Machine-learning estimates for materials that may not exist.

When F-43m LiAlSi(110) on I41/amd YPO4(100) is calculated with ML-r2SCAN+rVV10 with HSE06 band edges, the valence-band edge of LiAlSi above that of YPO4 is 5.2 eV.
When amorphous Co69Fe23B8 is calculated with ML-r²SCAN (remark: a learned potential made the glass), the density (d) is 8.4 g/cc.
When KNa3LaAg3Te16 (space group Pca21) is calculated with ML-GW (G₀W₀@r2SCAN), the estimated E_g is 1.1 eV.
We ran ML-r²SCAN on the (013) intermetallic Ir3Al4 surface (space group #62) and found that its surface energy σ is 1.8 J m⁻².
We ran ML-r2SCAN+rVV10 on MnTiTe2 (manganese titanium telluride) (space group #14) and found that its estimated E_g is 0.1 eV.
When intermetallic Rh7Au4 (space group #187) is calculated with ML-r²SCAN, the shear modulus μ is 60 GPa.
When amorphous Ca57Ge23B11P9 is calculated with ML-r²SCAN (remark: a learned potential made the glass; the modulus is about 15% above a fully relaxed glass's), the Young's modulus E is 36 GPa.
When titanium vacancy migration in intermetallic Sc3Ti8Rh (space group #160) (path: the easiest) is calculated with ML-r2SCAN on a learned potential's paths, the E_mig is 0.5 eV.
When Y2RhIrGa2 (space group Pmc21) is calculated with ML-r²SCAN, the bulk elastic modulus is 120 GPa.
When Y8AsTe3S3 (space group R-3m) is calculated with ML-r²SCAN, the shear modulus μ is 42 GPa.
When the (10-1) facet of TaRu2Te6 (tantalum ruthenium telluride) (space group #12) is calculated with ML-RPBE, the energy of adsorption of CO (GGA-RPBE) is -0.9 eV.
We ran an ML model of a dielectric-dependent hybrid + spin-orbit coupling on a barium titanate/Sr0.5Pb0.5Sn0.5Ti0.5O3 heterostructure, strained to SrTiO3 (001) (remark: this method failed a lab check) and found that its conduction-band edge of Sr0.5Pb0.5Sn0.5Ti0.5O3 above that of BaTiO3 is 1.1 eV.
When Na2YScS4 (sodium yttrium scandium sulfide) (space group #10) is calculated with ML-r2SCAN+rVV10, the electron effective mass is 0.7 m_0.
When YRh2Sn (space group P4/mmm) is calculated with ML-r2SCAN, from the Fermi surface, the average plasma frequency is 4.2 eV.
We ran ML-r²SCAN on Mo3Co on amorphous SiO2 (remark: a learned potential made the glass; this method failed a lab check) and found that its eWF is 4.1 eV.
When Be3ZnO4 (beryllium zinc oxide) (space group #221) is calculated with ML-r2SCAN+rVV10, the κ_L (avg., isotopically pure, 300 K, r2SCAN-BTE) is 28 W/m-K.
When a neutral V_Tm center in Ba3TmPm2O9 (barium thulium promethium oxide) (space group #194) (Tm-rich growth conditions) is calculated with ML-r²SCAN, the E_f is 12.4 eV.
When β-In0.25Ga1.75O3/β-Al0.25In0.5Ga1.25O3 on β-In0.5Ga1.5O3(010) is calculated with an ML model of a dielectric-dependent hybrid + spin-orbit coupling (remark: this method failed a lab check), the valence-band edge of β-In0.25Ga1.75O3 above that of β-Al0.25In0.5Ga1.25O3 is -0.1 eV.
When the (001) Sr14NbSi7SbO33 surface (space group #4) is calculated with ML-r²SCAN, the ionization energy is 4.5 eV.
We ran ML-r²SCAN on LaNb3O9 (lanthanum niobium oxide) (space group #165) (evaluated at temperature T = 300 K) and found that its phonon thermal conductivity of the isotopically pure crystal is 1.9 W/m-K.
When pyrite-type platinum diarsenide (110) deposited on post-perovskite CaPtO3 (110) is calculated with ML-r2SCAN+rVV10 with HSE06 band edges, the valence-band edge of PtAs2 above that of CaPtO3 is 0.3 eV.
When nickel (111) on a X2 oxyorthosilicate-structured yttrium orthosilicate (001) substrate is calculated with ML-r2SCAN+rVV10 (remark: this method failed a lab check), the work of interfacial separation per unit area is 1.2 J m⁻².
When Tl in Pd at 700 K is calculated with ML-r²SCAN, the ΔG_seg (bulk → GB) is -0.3 eV.
When amorphous As8P6Te17Se69 is calculated with ML-r²SCAN (remark: a learned potential made the glass), the DC dielectric constant is 14.